{"compound": "TiN(001)/Hf-terminated SrHfO₃(010) (orthorhombic perovskite type) interface", "method": "ML-r2SCAN+rVV10", "remark": "this method failed a lab check", "separation work [J/m^2]": 2.20}